Properties predicted by machine learning for known or invented materials (not first-principles results).

compound  symmetry  functional  result
LaThO2N  Pmn2_1, orthorhombic  ML-DFT (r2SCAN)  r2SCAN high-frequency relative permittivity 5.20
SrCa5S6  I-4  ML-DFT (r2SCAN)  high-frequency dielectric constant ε_∞ 4.53
Ba2TiO4  I4/mmm, tetragonal  ML-r2SCAN0  high-frequency dielectric constant ε_∞ 4.24
CaBiAgS3  P21/m  ML-DFT (r2SCAN)  high-frequency dielectric constant ε_∞ 7.98